Estimates, from a fitted model

Columns: ML-estimated ΔH_f [eV/atom]; ML-estimated room-temperature thermal conductivity [W/(m K)]
Pt13Eu | -0.17, 30.7
KBCl4 | -1.58, 1.11
TiRh$_2$Ge (Fm$\bar{3}$m) | -0.84, 6.8
La$_5$Sn$_3$ | -0.79, 1.25
K$_3$CaAl$_3$H$_{14}$ | -0.31, 2.44
SrYbYZn$_3$O$_7$ | -2.82, 3.76
IrClO | -0.64, 14.3
Na2PdI4 | -0.95, 0.86
TlCuS$_{0.95}$Se$_{0.05}$ (P4/nmm) | -0.31, 0.60
GeSe$_{0.08}$S$_{0.92}$ | -0.35, 1.56
PrSe2O8 | -1.50, 1.86
Nb$_{0.05}$V$_{0.95}$S$_{1.043}$ | -1.14, 5.3
TePbSe$_4$ | -0.16, 0.60
SrBr2(H2O)2 | -1.55, 1.21
O$_9$Pb$_2$PtSc$_2$ | -1.96, 4.61
Se$_8$O$_{23}$ | -0.53, 3.78
V5H3O14 | -2.06, 2.54
LiBrO$_2$ | -0.84, 2.07
K2WBr6 | -1.27, 0.80
InNi$_4$ | -0.10, 26.9
P$_8$Si | -0.12, 7.2
Zr$_2$Pt | -0.83, 9.3
CdSb$_2$ | -0.03, 2.11
La$_3$Pt$_{22}$ | -0.45, 23.7
O$_5$NF$_2$ | -0.19, 1.62
FeI3 | -0.30, 1.11
Sc$_5$SF$_4$ | -2.76, 7.6
dinickel germanide (Ni$_2$Ge) | -0.31, 22.0
Rb$_2$BeH$_4$ | -0.35, 2.14
Gd2MgO4 | -3.56, 3.06
Tm$_{0.52}$Mn$_{1.48}$O$_3$ | -2.57, 2.43
Sn5Ce | -0.39, 20.4